Machine-learning estimates for materials that may not exist

[ML-r2SCAN+rVV10 with HSE06 band edges] film of Cu₃NbS₄ (110) on BaMg₂Sb₂ (0001): band offset VBM(film) − VBM(substrate) = -1.38 eV
[ML-r2SCAN+rVV10 with HSE06 band edges] film of K₃OI (100) on RbH (110), lattice match 3: band offset VBM(film) − VBM(substrate) = 0.70 eV
[ML-r2SCAN+rVV10 with HSE06 band edges] film of PbCl₂ (100) on perovskite CaSnO₃ (001): band offset VBM(film) − VBM(substrate) = 0.66 eV
[ML-r2SCAN+rVV10 with HSE06 band edges] film of CaMg₂Sb₂ (10-11) on LiCl (100): band offset VBM(film) − VBM(substrate) = 4.57 eV
[ML-r2SCAN+rVV10 with HSE06 band edges] film of NaF (100) on Y₂Si₂O₇ (110): band offset VBM(film) − VBM(substrate) = -2.25 eV
[ML-r2SCAN+rVV10 with HSE06 band edges] film of BaB₂Se₆ (001) on ZnO (0001)A: band offset VBM(film) − VBM(substrate) = 1.40 eV
[ML-r2SCAN+rVV10 with HSE06 band edges] film of AgCl (100) on Se (10-10): band offset VBM(film) − VBM(substrate) = -0.24 eV
[ML-r2SCAN+rVV10 with HSE06 band edges] film of KMgF₃ (100) on IrP₃ (100): band offset VBM(film) − VBM(substrate) = -4.21 eV
[ML-r2SCAN+rVV10 with HSE06 band edges] film of SnTe (110) on CdO (100): band offset VBM(film) − VBM(substrate) = 2.03 eV
[ML-r2SCAN+rVV10 with HSE06 band edges] film of ZnSe (110) on PdS (110): band offset VBM(film) − VBM(substrate) = 0.21 eV
[ML-r2SCAN+rVV10 with HSE06 band edges] film of ZnO (0001)A on TiO₂ (100) (P4₂/mnm), lattice match 3: band offset VBM(film) − VBM(substrate) = 0.16 eV
[ML-r2SCAN+rVV10 with HSE06 band edges] film of K₃P (0001) on monoclinic BiVO₄ (110), lattice match 3: band offset VBM(film) − VBM(substrate) = 2.45 eV